Machine-learning estimates, not calculations

When Pm-3m CuAu3(100) on Pm-3m BaZrO3(100) is calculated with ML-predicted r2SCAN+rVV10 (remark: this method failed a lab check: work of separation), the W<sub>sep</sub> is 1.5 J m-2. When P63/mmc Dy(10-11) on Cmcm Zr3AlN(001) is calculated with ML-predicted r2SCAN+rVV10, the W<sub>sep</sub> is 2.6 J m-2. We ran ML-predicted r2SCAN+rVV10 on Fddd TiSi2(111) on Fm-3m Ag(100) and found that its W<sub>sep</sub> is 1.8 J m-2. When VSi-terminated V<sub>3</sub>Si (001) (A15 type) covered by Cu<sub>3</sub>Au (111) is calculated with ML-predicted r2SCAN+rVV10 (remark: this method has passed no lab check, and failed one on pairs that react), the W<sub>sep</sub> is 3.5 J m-2. We ran ML-predicted r2SCAN+rVV10 on a PtTe (0001)/hexagonal NbN (10-10) junction and found that its W<sub>sep</sub> is 0.5 J m-2. When I41/amd Mo2N(001) on Imma SiB3(100) is calculated with ML-predicted r2SCAN+rVV10 (remark: this method failed a lab check: work of separation), the W<sub>sep</sub> is 3.6 J m-2. We ran ML-predicted r2SCAN+rVV10 on a TiAl<sub>3</sub> (112)/Nb<sub>2</sub>AlC (0001) junction and found that its W<sub>sep</sub> is 4.2 J m-2. When a MnIr (110)/zinc-blende BN (110) junction is calculated with ML-predicted r2SCAN+rVV10 (remark: this method failed a lab check: work of separation), the W<sub>sep</sub> is 2.5 J m-2. When Li(110) on Ta3N5(110) (pseudobrookite structure) is calculated with ML-predicted r2SCAN+rVV10 (remark: this method failed its lab check), the W<sub>sep</sub> is 1.7 J m-2. We ran ML-predicted r2SCAN+rVV10 on a Dy (10-11)/Na (110) junction and found that its W<sub>sep</sub> is 1 J m-2. We ran ML-predicted r2SCAN+rVV10 on a Ti<sub>5</sub>Si<sub>3</sub> (10-10)/Ti<sub>2</sub>AlN (0001) junction and found that its W<sub>sep</sub> is 4.7 J m-2. We ran ML-predicted r2SCAN+rVV10 on an AuZn (111)/Ti<sub>6</sub>O (0001) junction and found that its W<sub>sep</sub> is 3.6 J m-2. We ran ML-predicted r2SCAN+rVV10 on a CaPtF<sub>6</sub> (01-12)/LaRhO<sub>3</sub> (110) junction and found that its W<sub>sep</sub> is 1.2 J m-2. We ran ML-predicted r2SCAN+rVV10 on CuPd(110) on WB(110) (α-MoB structure) (remark: this method has passed no lab check, and failed one on pairs that react) and found that its W<sub>sep</sub> is 3.5 J m-2. When an In (101)/AlInAs<sub>2</sub> (001) [zincblende (100)] junction is calculated with ML-predicted r2SCAN+rVV10 (remark: this method failed a lab check: work of separation), the W<sub>sep</sub> is 1.1 J m-2. We ran ML-predicted r2SCAN+rVV10 on a NbIr<sub>3</sub> (100)/rock-salt NbN (100) junction and found that its W<sub>sep</sub> is 3.9 J m-2. When a CuAl (10-1)/Pd (100) junction is calculated with ML-predicted r2SCAN+rVV10, the W<sub>sep</sub> is 4.5 J m-2. When a V (111)/Rh (111) junction is calculated with ML-predicted r2SCAN+rVV10, the W<sub>sep</sub> is 5.7 J m-2. When a ZnF<sub>2</sub> (100)/Cs<sub>2</sub>HgO<sub>2</sub> (110) junction is calculated with ML-predicted r2SCAN+rVV10, the W<sub>sep</sub> is 0.5 J m-2. When a PdAs<sub>2</sub> (100)/TiPtSn (100) junction is calculated with ML-predicted r2SCAN+rVV10 (remark: this method failed a lab check: work of separation), the W<sub>sep</sub> is 2.4 J m-2. We ran ML-predicted r2SCAN+rVV10 on a monoclinic MoO<sub>2</sub> (10-1)/BeO (0001)A junction (remark: this method failed a lab check: work of separation) and found that its W<sub>sep</sub> is 3.8 J m-2. We ran ML-predicted r2SCAN+rVV10 on a SrNbO<sub>3</sub> (101)/HoN (100) junction (remark: this method failed a lab check: work of separation) and found that its W<sub>sep</sub> is 2.9 J m-2. We ran ML-predicted r2SCAN+rVV10 on Fm-3m Cu(111) on F-43m ScNiSb(110) (remark: this method failed a lab check: work of separation) and found that its W<sub>sep</sub> is 2.5 J m-2. When Pa-3 PdSb2(110) on P2/c ScTaO4(110) is calculated with ML-predicted r2SCAN+rVV10 (remark: this method failed a lab check: work of separation), the W<sub>sep</sub> is 0.6 J m-2. When a Cd (0001)/Pd<sub>3</sub>Te<sub>2</sub> (110) junction is calculated with ML-predicted r2SCAN+rVV10, the W<sub>sep</sub> is 1.6 J m-2. When a Ru<sub>2</sub>B<sub>3</sub> (10-12)/PdSi (101) junction is calculated with ML-predicted r2SCAN+rVV10, the W<sub>sep</sub> is 3.2 J m-2. When an AlInN<sub>2</sub> (100) [wurtzite (11-20)]/Cu<sub>2</sub>HgGeS<sub>4</sub> (001) junction is calculated with ML-predicted r2SCAN+rVV10, the W<sub>sep</sub> is 1.3 J m-2. When IrSi (011) (MnP type) covered by Ce (111) is calculated with ML-predicted r2SCAN+rVV10 (remark: this method has passed no lab check, and failed one on pairs that react), the W<sub>sep</sub> is 3.7 J m-2. We ran ML-predicted r2SCAN+rVV10 on a Mg<sub>3</sub>P<sub>2</sub>O<sub>8</sub> (011)/monoclinic HfZrO<sub>4</sub> (102) [ferroelectric hafnia (210)] junction and found that its W<sub>sep</sub> is 1.2 J m-2. We ran ML-predicted r2SCAN+rVV10 on Pm-3m ThTe(110) on P4/mmm Ba2Nb5O9(001) and found that its W<sub>sep</sub> is 1.6 J m-2. When a TiRe (100)/ThOTe (001) junction is calculated with ML-predicted r2SCAN+rVV10 (remark: this method failed a lab check: work of separation), the W<sub>sep</sub> is 1.6 J m-2. When a PaN (100)/Ta<sub>3</sub>Al<sub>2</sub>C (110) junction is calculated with ML-predicted r2SCAN+rVV10, the W<sub>sep</sub> is 2.5 J m-2.